## SiO<sub>2</sub>/HfO<sub>2</sub> (amorphous, oxide dipole layer with Sm/Sr = 75/25)
ML-r2SCAN meta-GGA results
remark: a learned potential made the glass; this method failed a lab check; the HfO2 is largely crystalline
threshold voltage shift: -0.714 V

## (100)-oriented Al<sub>2</sub>SeS<sub>2</sub> surface [No. 109], from the bulk band edges
ML-HSE06 hybrid DFT results
E<sub>vac</sub> − E<sub>VBM</sub>: 6.52 eV

## Na<sub>2</sub>AgAuSe<sub>2</sub> [No. 69]
ML-G0W0 with spin-orbit coupling results
estimated energy band gap: 2.19 eV

## Ir(001) on Al-ended V2AlC(0001) (211 MAX structure)
ML-r2SCAN+rVV10 results
remark: this method failed a lab check
work of interfacial separation per unit area: 5.54 J/m²

## CaRh2(As2O7)2 [P-1], (010) surface, from the bulk band edges
ML-HSE06 hybrid DFT results
E<sub>vac</sub> − E<sub>VBM</sub>: 7.22 eV

## Ag<sub>24</sub>Te<sub>3</sub>Se<sub>8</sub>S [No. 2]
ML-r2SCAN meta-GGA results
effective mass of electrons: 0.168 m_e

## Zn<sub>2</sub>MoO<sub>4</sub>(TeO<sub>3</sub>) [No. 4]
ML-HSE06 hybrid DFT results
ε<sub>∞</sub>: 3.57

## TlMgGaF<sub>6</sub> [No. 74]
ML-HSE06 with spin-orbit coupling where it matters, over all directions results
effective mass of electrons: 1.07 m_e